Machine-learning estimates for real and hypothetical materials:

compound; space group; method; ion-clamped dielectric constant
monoclinic K2Na4Mg3O6; P2_1; ML-HSE06; 2.69
orthorhombic Tl2MnS2; Cmc2_1; ML-HSE06; 7.80